According to ML-r²SCAN, Ca$_5$In$_6$Zn [Immm] has a luminous transmittance of a 10 nm thick film of 30 %. At the ML-r²SCAN level, La$_3$NaPt$_8$ [R3m] shows a luminous transmittance of a 10 nm thick film of 22 %. At the ML-r²SCAN level, CaIn$_4$PdSrZn$_4$ [Imm2] shows a luminous transmittance of a 10 nm thick film of 20 %. At the ML-r²SCAN level, Rh$_4$Si$_3$Zn$_2$ [P3m1] shows a luminous transmittance of a 10 nm thick film of 30 %. According to ML-r²SCAN, Au$_8$Ca$_5$PdRh$_2$ [C2/m] has a luminous transmittance of a 10 nm thick film of 29 %. According to ML-r²SCAN, AlGeMgMo [Pmmm] has a luminous transmittance of a 10 nm thick film of 28 %. At the ML-r²SCAN level, La$_3$Pt$_2$Rh$_2$Sn$_4$ [Immm] shows a luminous transmittance of a 10 nm thick film of 32 %. According to ML-r²SCAN, GaRhP [Pnma] has a luminous transmittance of a 10 nm thick film of 28 %. According to ML-r2SCAN+rVV10, IrMgY$_6$ [C2/m] has a luminous transmittance of a 10 nm thick film of 30 %. At the ML-r²SCAN level, AlNbPd$_2$ [Fm-3m] shows a luminous transmittance of a 10 nm thick film of 28 %. At the ML-r²SCAN level, AuHNi$_2$Pt [P3m1] shows a luminous transmittance of a 10 nm thick film of 26 %. At the ML-r²SCAN level, Hf2PaSn4Ge8Pd6Ru2 [Amm2] shows a luminous transmittance of a 10 nm thick film of 19 %. According to ML-r²SCAN, CaGeMg$_4$Pt$_2$ [R-3] has a luminous transmittance of a 10 nm thick film of 29 %. According to ML-r²SCAN, Ca$_3$Ga$_8$Pd$_3$ [C2/m] has a luminous transmittance of a 10 nm thick film of 20 %. At the ML-r²SCAN level, Ag$_2$S$_6$Ta$_3$Te [Amm2] shows a luminous transmittance of a 10 nm thick film of 44 %. At the ML-r²SCAN level, In$_3$OSn [P4/mbm] shows a luminous transmittance of a 10 nm thick film of 16 %. According to ML-r²SCAN, La3CoAg [Fmmm] has a luminous transmittance of a 10 nm thick film of 23 %. At the ML-r²SCAN level, Cu$_2$SiSr [R-3m] shows a luminous transmittance of a 10 nm thick film of 41 %. According to ML-r²SCAN, Lu6Te2AsS15 [C2/c] has a luminous transmittance of a 10 nm thick film of 59 %. At the ML-r²SCAN level, Ga$_3$In$_5$Sn$_3$ [P-62m] shows a luminous transmittance of a 10 nm thick film of 11 %. According to ML-r²SCAN, Pt$_3$Zn [P312] has a luminous transmittance of a 10 nm thick film of 18 %. At the ML-r²SCAN level, Mo4OsSi [P4/mcc] shows a luminous transmittance of a 10 nm thick film of 13 %. At the ML-r²SCAN level, IrNi [P4/mmm] shows a luminous transmittance of a 10 nm thick film of 11 %. According to ML-r²SCAN, Y3RhAu [Fmmm] has a luminous transmittance of a 10 nm thick film of 32 %. According to ML-r²SCAN, Ca2Pd6Se [C2/m] has a luminous transmittance of a 10 nm thick film of 31 %. At the ML-r²SCAN level, La4Ru2Au5 [P2/m] shows a luminous transmittance of a 10 nm thick film of 25 %. At the ML-r²SCAN level, Ir$_7$La$_2$ [P-3m1] shows a luminous transmittance of a 10 nm thick film of 16 %. At the ML-r²SCAN level, Pt$_3$Ti [Pm-3m] shows a luminous transmittance of a 10 nm thick film of 8.3 %. According to ML-r²SCAN, Pt$_2$Sr$_3$Zn$_9$ [Immm] has a luminous transmittance of a 10 nm thick film of 33 %. According to ML-r²SCAN, YSc3Ru2 [Pmc21] has a luminous transmittance of a 10 nm thick film of 21 %. According to ML-r²SCAN, Sc5NiAg4 [P4/mmm] has a luminous transmittance of a 10 nm thick film of 52 %. According to ML-r2SCAN+rVV10, KNaY10Se8 [Pbam] has a luminous transmittance of a 10 nm thick film of 58 %.